ML-r2SCAN meta-GGA gives tetragonal CeIrBC [P4/nmm] a B0 of 188 GPa.
ML-r2SCAN+rVV10 gives a-S46Te36P18 (remark: a learned potential made the glass) a formation energy relative to the pure elements of -0.02 eV atom⁻¹.
ML-r2SCAN+rVV10 gives trigonal MgI2 (0001) with a tetragonal Ba2HfS4 (110) overlayer (remark: this method failed a lab check) a W_sep of 0.18 J m-2.
ML-r2SCAN meta-GGA predicts that trigonal Mg4Ag2Zn3 (0001) [P-3m1] has a γ_surf of 0.81 J m-2.
ML-r2SCAN meta-GGA gives cubic SrBaGa4 [F-43m] a B0 of 43.4 GPa.
ML-r2SCAN+rVV10 predicts that tetragonal RaPtH3 [I4/mmm] has an effective mass of a hole (m*h) of 0.58 m_0.
ML-r2SCAN, quasi-harmonic to first order gives tetragonal Hf3Ti4Fe [P4/mmm] a r2SCAN-calculated average linear thermal expansivity at room temperature of 8.1 ×10⁻⁶ K⁻¹.
ML-HSE06 hybrid DFT gives orthorhombic Ti2Ga12SnAs6O33 [Pbam] an electronic part of the relative permittivity (εel) of 3.82.
ML-r2SCAN+rVV10 with HSE06 band edges gives hexagonal ScAl3C3 (0001) deposited on cubic Ba2MgWO6 (111) a band offset VBM(film) − VBM(substrate) of 4.18 eV.
ML-r2SCAN meta-GGA gives tetragonal AlIn3GaCu3Ni6 [P4/nmm] a Drude plasma frequency of 5.90 eV.
ML-HSE06 hybrid DFT predicts that magnesium replacing aluminum in hexagonal AlAs [P63mc] (remark: further charges may be stable) has an ε(0/-1) − Ev of 0.08 eV.
ML-r2SCAN+rVV10 with HSE06 band edges predicts that single-layer MoSSe (Se side down) contacted by IrO2 (110) (remark: this method failed a lab check) has a φBn of 1.71 eV.